Estimates, from a fitted model

Columns: ML-estimated bandgap [eV]; ML-estimated atomic volume [Å³]; ML-estimated melting point [K]
AlZn3Ga3CoP7 | 1.7 19.0 1436
CuNa2S3Y | 2.4 21 1238
Na2CdSn2Te6 | 1.1 34 750
Sr2MnO3F2 | 2.1 13.3 1729
Y2Nb2C5N12 | 2.8 13.7 1313
Be3Ga2Zr6O18 | 5.4 10.8 2107
KTa0.94Sb0.06O3 | 3.5 12.9 2050
KAg2PO4 | 3.2 14.4 1117
Cu1.83Ag0.17ZnSnS4 | 1.5 20 1249
As8S7.35Se0.75 (C2/c) | 2.1 25 595
Bi2Se1.5O1.5 | 0.76 21 1053
Ba3Sn0.6Bi2.4Se8 | 0.74 31 1259
Ce7Cu3IO13 (F-43c) | 2.0 14.9 2054
ReTiPbO6 | 2.3 13.6 1254
KInO2 | 3.8 14.3 1837
Eu0.9Cd0.1S | 1.8 26 1957